Formula; Space group; Method; Width of the hyperbolic region [eV]
orthorhombic GaPd2; No. 62; ML-r²SCAN; 0.000
tetragonal Ir3AuZr2Si4; No. 139; ML-r²SCAN; 0.000